Rough figures, taken from calculations and perturbed at random

crystal & space group & system & method & remark & result \\
\hline
4H-SiC & P63mc & Be on Si's site next to F on C's site & approximate DFT-HSE06 & - & binding energy (positive if they attract) (between neutral defects) 5.62 eV \\
HfO2 & Pca21 & substitutional C impurity at the O site complexed with a missing O atom & approximate DFT-HSE06 & - & binding energy (positive if they attract) (C_O(-2) + v_O(0) → C_O–v_O(-2)) 0.64 eV \\
InGaZnO4 & P2/m & substitutional Al impurity at the Ga site complexed with a substitutional Si impurity at the Ga site, an ordered alloy & approximate DFT-HSE06 & - & binding energy (positive if they attract) (Fermi level at the valence band's top) 0.26 eV \\
HfZrO4 & Pc & substitutional Sr impurity at the Hf site complexed with H at an interstitial site, an ordered alloy & approximate DFT-HSE06 & - & binding energy (positive if they attract) (Fermi level at the conduction band's bottom) 0.46 eV \\
β-Ga2O3 & C2/m & substitutional Sn impurity at the Ga site complexed with a missing Ga atom & approximate DFT-HSE06 & Sn_Ga–v_Ga can rearrange into a lower defect; v_Ga can rearrange into a lower defect & binding energy (positive if they attract) (Sn_Ga(+1) + v_Ga(-1) → Sn_Ga–v_Ga(0)) 1.74 eV \\
diamond (C) & - & As substitutional complexed with a Si substitutional & approximate DFT-HSE06 & - & binding energy (positive if they attract) (Fermi level at the conduction band's bottom) -1.11 eV \\
diamond-cubic Ge & Fd-3m & Bi substitutional complexed with a Bi substitutional & approximate DFT-HSE06 & - & binding energy (positive if they attract) (Fermi level at mid-gap) -0.45 eV \\
cubic ZnS & - & substitutional Ag impurity at the Zn site complexed with a missing Zn atom & approximate DFT-HSE06 & the host may rearrange around Ag_Zn–v_Zn(0); Ag_Zn–v_Zn can rearrange into a lower defect & binding energy (positive if they attract) (Ag_Zn(0) + v_Zn(0) → Ag_Zn–v_Zn(0)) 0.53 eV \\
c-Si & - & Bi substitutional complexed with Cl at an interstitial site & approximate DFT-HSE06 & Bi_Si–Cl_i(+2) is lower with its parts further apart & binding energy (positive if they attract) (Bi_Si(+1) + Cl_i(+1) → Bi_Si–Cl_i(+2)) -0.34 eV \\
Si2N2O & Cmc21 & O-on-N antisite complexed with a missing Si atom & approximate DFT-HSE06 & O_N–v_Si can rearrange into a lower defect; the host may rearrange around v_Si(-2); v_Si can rearrange into a lower defect & binding energy (positive if they attract) (O_N(+1) + v_Si(-2) → O_N–v_Si(-1)) 4.07 eV \\
h-BN & - & substitutional Mg impurity at the B site complexed with a missing B atom & approximate DFT-HSE06 & Mg_B–v_B(-1) has rearranged away from the named sites; Mg_B–v_B can rearrange into a lower defect; v_B can rearrange into a lower defect & binding energy (positive if they attract) (Mg_B(0) + v_B(-1) → Mg_B–v_B(-1)) 2.98 eV \\
zinc-blende SiGe & - & silicon divacancy, an ordered alloy & approximate DFT-HSE06 & v_Si–v_Si(0) can rearrange into a lower defect; v_Si–v_Si can rearrange into a lower defect & binding energy (positive if they attract) (between neutral defects) 0.95 eV \\